Approximate values from a learned model for known or invented materials:

- Cu(001) deposited on Y₂SiO₅(001) (X2 oxyorthosilicate type): ML-r2SCAN+rVV10 with HSE06 band edges electron barrier 3.19 eV
- Fm-3m NaF(100) on P63mc ZnO(0001)B, fit 2: ML-r2SCAN+rVV10 with HSE06 band edges valence offset (film less substrate) -3.09 eV
- Ba dissolved in Ag at 850 K: ML-r²SCAN free energy of segregation to grain boundaries -1.30 eV
- (1 1 6) Cr₃CoRh₄ surface in No. 139: ML-r²SCAN work function 4.48 eV
- amorphous SiO₂/HfO₂ interface modified by an oxide layer of 75 at.% Ge and 25 at.% Rb on a cation basis: ML-r²SCAN (remark: a learned potential made the glass; this method failed a lab check; the HfO2 is largely crystalline) threshold shift -0.700 V
- Sr₂Hf₁₅Zr₃C₁₅N₅ in No. 160: ML-r²SCAN plasma frequency 2.89 eV
- amorphous SiO₂/HfO₂ interface modified by an oxide layer of 75 at.% B and 25 at.% Ge on a cation basis: ML-r²SCAN (remark: a learned potential made the glass; this method failed a lab check; the HfO2 is largely crystalline) threshold shift -0.151 V
- amorphous Hf₀.₆Ta₀.₄O₂.₂ gate dielectric on SiGe: ML-r2SCAN with hybrid band edges (remark: a learned potential made the glass; this method failed a lab check) electron barrier 1.48 eV
- SmFe₄MoIr₈ in No. 4: ML-r²SCAN bulk modulus 243 GPa
- Gd2Fe17CoMo2Pt8 in C2/m, (10-1) surface: ML-r²SCAN work function 4.12 eV
- AgCuO₂ in No. 5: ML-HSE06, on the structure from r2SCAN+U electronic permittivity 10.9
- Ni(111) deposited on GaPO₄(011̄2) (berlinite type): ML-r2SCAN+rVV10 with HSE06 band edges electron barrier 2.54 eV
- cubic TlBr(110)/tetragonal ZnGeP₂(101) heterointerface: ML-r2SCAN+rVV10 with HSE06 band edges valence offset (film less substrate) -1.04 eV
- Na₂SiSe₃ in No. 36: ML-r2SCAN and r2SCAN+rVV10 electronic permittivity 4.27
- amorphous Si60Ta25Ba15 oxynitride with 22% N: ML-r2SCAN+rVV10 (remark: a learned potential made the glass) formation energy -2.61 eV/atom
- Mg₄Be₁₀CN₈ in No. 140: ML-r2SCANh static permittivity 13.0